Output of a DFT surrogate for real and hypothetical materials (not simulated directly)

ML-DFT (r2SCAN) run on orthorhombic GaY6Zn2 (No. 71) finished: imaginary part of the interband dielectric function at 0.75 eV = 47
ML-DFT (r2SCAN) run on tetragonal Ag2LaTi4 (No. 139) finished: imaginary part of the interband dielectric function at 0.75 eV = 47
ML-DFT (r2SCAN) run on tetragonal Hf4N5 (No. 87) finished: imaginary part of the interband dielectric function at 0.75 eV = 5.0
ML-DFT (r2SCAN) run on tetragonal CuPdZn (No. 107) finished: imaginary part of the interband dielectric function at 0.75 eV = 26
ML-DFT (r2SCAN) run on Sr2Ni3Zn6 (P-62m) finished: imaginary part of the interband dielectric function at 0.75 eV = 51
ML-DFT (r2SCAN) run on La3Co2 (R-3) finished: imaginary part of the interband dielectric function at 0.75 eV = 56
ML-DFT (r2SCAN) run on tetragonal K3Sc2Si4Zn (No. 115) finished: imaginary part of the interband dielectric function at 0.75 eV = 12
ML-DFT (r2SCAN) run on NdAuNi4 (F-43m) finished: imaginary part of the interband dielectric function at 0.75 eV = 56
ML-DFT (r2SCAN) run on Nb2W5Mo5 (C2/m) finished: imaginary part of the interband dielectric function at 0.75 eV = 33
ML-DFT (r2SCAN) run on RaSrAuSi3 (C2/m) finished: imaginary part of the interband dielectric function at 0.75 eV = 18
ML-DFT (r2SCAN) run on Ce2MgNi2 (P4/mbm) finished: imaginary part of the interband dielectric function at 0.75 eV = 57
ML-DFT (r2SCAN) run on orthorhombic GaTi2Zn2 (No. 65) finished: imaginary part of the interband dielectric function at 0.75 eV = 41